Predictions of a model fitted to DFT for real and hypothetical materials.

We ran ML-DFT-r2SCAN on a-Fe₄₄Hf₃₆B₁₄Na₆ (remark: a learned potential made the glass) and found that its formation energy is 0.01 eV/atom.
We ran ML-r2SCAN+rVV10 on amorphous Al72Si28 oxynitride with 7% N (remark: a learned potential made the glass) and found that its formation energy is -2.97 eV/atom.